Learned estimates of DFT results for real and hypothetical materials

[ML-LDA] CsBaRhH₆ in #216: K_0 = 31.4 GPa
[ML-r2SCAN] Mn₂FeIr₄In in #123: K_0 = 227 GPa
[ML-r2SCAN] Mg₄PtSe₅ in #166: K_0 = 75 GPa
[ML-r2SCAN] Sc2HfN in P3m1: K_0 = 108 GPa